Machine-learning estimates, not calculations

According to ML-r2SCAN+rVV10, a cubic VTc (110)/orthorhombic Cu3Ge (001) junction has a work of separation W_sep of 3.58 J/m^2. According to ML-r2SCAN+rVV10, a tetragonal Sn (101)/tetragonal ZrSiO4 (100) junction (remark: this method failed a lab check: work of separation) has a work of separation W_sep of 0.59 J/m^2.